Estimates, from a fitted model

As discussed, the ML-estimated atomic volume of NbMo4I4O is 24.5 Å³. Quick answer: monoclinic Rb₃DySb₂ (P2₁/c) has a room-temperature ML-estimated mean atomic volume of 42 Å³.